Properties predicted by machine learning for materials that may not exist:

[ML-DFT (r2SCAN)] (10-10)-oriented Y3Co11B4 surface (P6/mmm): E_vac − EF = 3.82 eV
[ML-r2SCAN+rVV10 with HSE06 band edges] Pt(001) on Ca-ended CaZrO3(010) (orthorhombic perovskite structure): n-SBH = 2.54 eV
[ML-r2SCAN+rVV10 with HSE06 band edges] tantalum pentoxide (100) (C2/c) on germanium (100) (Fd-3m): valence-band offset (Ta2O5 minus Ge) = -4.30 eV
[ML-r2SCAN+rVV10 with HSE06 band edges] monolayer ZrS2 on Bi(0001) (remark: this method failed a lab check): n-SBH = 0.25 eV
[ML-r2SCAN with HSE06 band edges] HgSe2 (Pa-3), N on Se's site (remark: further charges may be stable): (-/0) thermodynamic transition level above the valence band edge = 0.07 eV
[ML-hybrid DFT (HSE06)] CuIrW2O8 (C2/c): estimated E_gap = 1.37 eV
[ML-r2SCAN+rVV10] non-crystalline Nb2O5-SiO2-Sc2O3 (molar ratio 36.6:50.7:12.7) (remark: a learned potential made the glass): modulus of elasticity = 71 GPa
[ML-DFT (r2SCAN)] Mg2TaGe2 (C2/m): estimated E_gap = 0.00 eV
[ML-hybrid DFT (HSE06)] C2H5NaO6P2Zn (P21/c), N_O (remark: further charges may be stable): (-/0) thermodynamic transition level above the valence band edge = 3.15 eV
[ML-DFT (r2SCAN)] CaNb2V2O11 (P21), Nb–V exchange defect, charge: 0: energy cost of swapping two nearby atoms = 1.10 eV
[ML-DFT (r2SCAN)] Pd2MnSiS4 (Pmn21): formation enthalpy = -0.66 eV/atom
[ML-r2SCAN with HSE06's shift] non-crystalline La2O3-Sc2O3-Y2O3 (26 mol% Sc2O3 and 22 mol% Y2O3, balance La2O3) (remark: a learned potential made the glass; this method failed a lab check): estimated Tauc optical gap = 5.16 eV
[ML-r2SCAN+U] Mg4ZnFe3Ge8O24 (P2): estimated E_gap = 1.52 eV
[ML-HSE06 with spin–orbit coupling] junction between InxGa1−xSb (x = 0.5625) and InP1−xSbx (x = 0.875) on GaSb(001) (remark: this method failed a lab check): valence-band offset (In0.5625Ga0.4375Sb minus InP0.125Sb0.875) = 0.00 eV
[ML-PBEsol with spin–orbit coupling] Ba3Ir4Sn4 (I-43m): bulk resistivity at room temperature = 122 μΩ cm
[ML-DFT (r2SCAN)] Ba6Ge25S27 (P-4m2): electron effective mass = 0.51 m0
[ML-DFT (r2SCAN)] Mn4AsPS2 (I41/amd): estimated E_gap = 0.00 eV
[ML-hybrid DFT (HSE06)] CsGeCl2Br (Cm): estimated E_gap = 1.61 eV
[ML-DFT (r2SCAN)] Sn (I41/amd), dilute Si solute: solution energy relative to the elemental solute = 0.95 eV
[an ML model of a learned potential] non-crystalline Te69As13Ge13Sb5: specific mass = 5.47 g/cc
[ML-r2SCAN+rVV10] Ge12H9GaN2O8 (Cc): formation enthalpy = -0.71 eV/atom
[ML-DFT (r2SCAN)] (100)-oriented Pr2SnS5 surface (Pbam): E_surf = 0.50 J m-2
[ML-r2SCAN on a learned potential's paths] TiGa2Ag3Sn3 (P-6m2), Ag vacancy diffusion, path: the easiest: migration energy barrier = 0.47 eV
[ML-DFT (r2SCAN)] CoIn on amorphous Al2O3 (remark: a learned potential made the glass): rigid work of separation = 0.39 J m-2
[ML-r2SCAN+rVV10 with HSE06 band edges] praseodymium(III) oxide (0001) (P-3m1) on barium tungstate (001) (I41/a) (remark: 4f levels left out): valence-band offset (Pr2O3 minus BaWO4) = 1.51 eV
[ML-r2SCAN+rVV10] C2H6ON2 (P21/c), (001) surface: E_vac − E_VBM = 5.63 eV
[ML-r2SCAN+rVV10 with HSE06 band edges] BaS3 (P-421m), N on S's site, in the growth that favours it most (remark: further charges may be stable): defect formation energy at mid-gap = 2.97 eV
[ML-DFT (r2SCAN)] Li6Sr8Zn2NF23 (I4/mmm): estimated E_gap = 2.37 eV
[ML-r2SCAN+rVV10] PbF2 (Pnma): hole mass = 2.97 m0
[ML-r2SCAN+rVV10] yttrium (C2/m), manganese dissolved at low concentration: solution energy relative to the elemental solute = 0.54 eV
[ML-r2SCAN with HSE06 band edges] rhodium ditelluride/aluminum antimonide (001) stack (remark: this method failed a lab check): n-SBH = 1.05 eV
[ML-DFT (r2SCAN)] (010)-oriented La2ZnPtO6 surface (P1): E_vac − E_VBM = 5.25 eV